Formula & Space group & System & Theory & Remark & Result \\
\hline
TiBeTeO6 & P312 & - & ML-G0W0 with spin-orbit coupling & - & estimated band gap 4.15 eV \\
W2ZnV2AlO13 & P-4 & (100) surface, from the bulk band edges & ML-HSE & - & ionization potential 7.56 eV \\
Ni(111)/rhombohedral perovskite-type LaAlO3(11−20) stack & - & - & ML-r²SCAN+rVV10 with HSE06 band edges & - & electron barrier 1.67 eV \\
PdBaLi & Pnma & (001) surface & ML-r²SCAN & - & surface energy 0.49 J/m² \\
SbI3(10-11) on top of RbDyS2(0001) & - & - & ML-r²SCAN+rVV10 with HSE06 band edges & 4f levels left out & valence offset (film less substrate) -1.57 eV \\
a-Ge39Si11Sb13S37 & - & - & ML-r²SCAN+D3 & a learned potential made the glass & formation energy -0.17 eV/atom \\
Nb2Ti2Ba3O12 & Pn-3m & - & ML-HSE & - & formation energy -3.09 eV per atom \\
amorphous 75.8HfO2·19.9La2O3·4.3Y2O3 & - & - & ML-r²SCAN+rVV10 & a learned potential made the glass & density 8.03 g/cm³ \\
Mg2Er contact on Ga2AsP(110) & - & - & ML-r²SCAN with HSE06 band edges & this method failed a lab check; 4f levels left out & electron barrier 0.92 eV \\
Pnma ThS2(011) on Pm-3m PrHg(100), fit 3 & - & - & ML-r²SCAN+rVV10 & this method failed a lab check & work of separation 1.97 J/m² \\
a-Al0.9Si0.1N1.03 on GaN & - & - & ML-r²SCAN with hybrid band edges & a learned potential made the glass; this method failed a lab check & electron barrier 1.13 eV \\
Al3RbBr8 & C2/m & - & ML-r²SCAN+rVV10 & - & mean electron effective mass 0.92 electron masses \\
Hf7Ta(P2O7)8 & P1 & (100) surface & ML-r²SCAN & - & surface energy 0.81 J/m² \\
Zn(0001)/rutile-type RuO2(110) stack & - & - & ML-r²SCAN+rVV10 & this method failed a lab check & work of separation 1.66 J/m² \\
amorphous SiO2/HfO2 with an oxide layer of 75% Rb and 25% Ge & - & - & ML-r²SCAN & a learned potential made the glass; this method failed a lab check; the HfO2 is largely crystalline & threshold shift -1.631 V \\
Ir8PtAu2 & C2/m & Au and Pt on each other's sites, charge: 0 & ML-r²SCAN & - & energy to exchange two nearby atoms -0.15 eV \\
largely disordered VTl/a-ZrO2 stack, with 7 interfacial O atoms per nm² & - & - & ML-r²SCAN & a learned potential made the glass; this method failed a lab check & effective work function 4.32 eV \\
Mg13Se7S6 & R-3m & N on S's site & ML-r²SCAN with HSE06 band edges & further charges may be stable & transition level above valence band (+1/0) 0.14 eV \\
WLa3O6Cl3 & P63/m & (21-30) surface & ML-r²SCAN & - & ionization potential 6.88 eV \\
YSrF5 & C2/c & Sb incorporated on the F sublattice (Sb_{F}) & ML-HSE & further charges may be stable & transition level above valence band (0/-1) 5.76 eV \\
Ag3CrF6 & R-3c & - & ML-r²SCAN & without LO-TO splitting & highest zone-center phonon frequency 537 cm⁻¹ \\
C7H6BNO3 & P21/c & O vacancy hopping, ion charge: -2, path: the easiest & ML-HSE06 on a learned potential's paths & - & migration barrier 1.39 eV \\
Ag4Sr2O & I4/mmm & - & ML-r²SCAN & - & shear modulus 23.8 GPa \\
AuV4C2S & P-6m2 & - & ML-r²SCAN & - & estimated band gap 0.00 eV \\